Machine-learning estimates for materials that may not exist (not simulated directly):

- glassy Mg-Si-O-N (cation ratio Mg:Si = 86:14, N/(N+O) = 0.5): ML-r2SCAN with HSE06's shift (remark: a learned potential made the glass; this method failed a lab check) estimated optical band gap (Tauc) 3.09 eV
- CaMnTc2O6 (P42/nmc), neutral O vacancy, O-rich: ML-r2SCAN+U E_f 4.63 eV
- Nb2Au2GeSn (C2/m), (112) surface: ML-DFT-r2SCAN work function 4.59 eV
- Sr8Cd8In16GaSi7 (P4/mmm): ML-DFT-r2SCAN shear modulus G 25.6 GPa
- bilayer CrSbS4: ML-r2SCAN+rVV10 (remark: this method failed a lab check) work of adhesion (W_ad) 0.272 J m⁻²
- Zn3La(10-11) surface (R-3m): ML-DFT-r2SCAN surface formation energy 1.00 J m⁻²
- Zn3Mg3Ba2Te8 (P3121): ML-DFT-HSE06 estimated electronic band gap 2.29 eV
- Pd5InAl2 (Pbam): ML-r2SCAN+rVV10 bulk modulus 171 GPa
- amorphous Zr43Hf41Si16 oxide: ML-DFT-r2SCAN (remark: a learned potential made the glass) ε(0) 17.8
- Ba4ZrAs4 (P-62c), (10-10) surface, from the bulk band edges: ML-DFT-HSE06 VBM depth below vacuum 3.03 eV
- NiUO3(01-1) surface (P-1): ML-r2SCAN+U+rVV10 VBM depth below vacuum 4.63 eV
- Fe3I3(PI4) (R3m): ML-r2SCAN+U and HSE06 high-frequency relative permittivity 6.30
- W7MoSe16 (R3m): ML-HSE06+D3 estimated electronic band gap 1.41 eV
- Rh6Hg2Cd4Zn15(112) surface (I4/mmm): ML-RPBE E_ads(Cl) from RPBE -1.03 eV
- glassy Ge–Si–S (4 at.% Ge, 20 at.% Si and 76 at.% S): ML-DFT-HSE06 (remark: a learned potential made the glass) estimated energy gap excluding band tails 3.51 eV
- La3Pd/a-ZrO2: ML-DFT-r2SCAN (remark: a learned potential made the glass) unrelaxed interfacial separation energy per unit area 3.83 J m⁻²